# Machine-learning estimates for materials that may not exist (not calculations)

## amorphous Hf0.73Ba0.23Sc0.04O1.75
ML-r2SCAN+rVV10 results
remark: a learned potential made the glass
density: 8.01 g/cc

## CeThSe4 (space group No. 123)
ML-DFT-r2SCAN results
hole effective mass: 0.55 m₀

## Sr3Au8Co3 (space group No. 58)
ML-DFT-r2SCAN results
incompressibility: 84 GPa

## B-type Tm2O3, V_O defect
ML-DD-RSH-CAM results
remark: further charges may be stable; 4f levels left out
transition level ε(0/1-) measured from the VBM: 6.32 eV

## amorphous Ga0.03Ge0.53Se0.44
ML-r2SCAN+D3 results
remark: a learned potential made the glass
formation energy per atom (ΔEf): -0.10 eV per atom

## SrZrxHf1−xO3 (x = 0.25)–LaxBi1−xScO3 (x = 0.5) heterointerface grown on CaSnO3(001)
an ML model of a dielectric-dependent hybrid + spin-orbit coupling results
remark: this method failed a lab check
conduction band offset ΔEc (positive if lower in SrZr0.25Hf0.75O3): -1.06 eV

## amorphous Ge0.26Si0.12Sb0.05Se0.57
ML-DFT-HSE06 results
remark: a learned potential made the glass
predicted band gap Eg excluding band-tail states: 2.16 eV

## amorphous Ge52S33Te15
ML-r2SCAN+rVV10 results
remark: a learned potential made the glass
density: 4.37 g/cc

## amorphous Hf0.58Ta0.23La0.19O2.02
ML-r2SCAN+rVV10 results
remark: a learned potential made the glass
density: 8.50 g/cc

## Ru5CuGa6 (space group P-3m1)
ML-DFT-r2SCAN results
predicted energy band gap: 0.00 eV

## LiAlAs2Se6 in bilayer form
ML-r2SCAN+rVV10 results
remark: this method failed a lab check
work of adhesion (Wad): 0.252 J/m^2

## Zr5SiSb3(10-10) slab (space group No. 193)
ML-RPBE results
energy of adsorption of OH (GGA-RPBE): -1.72 eV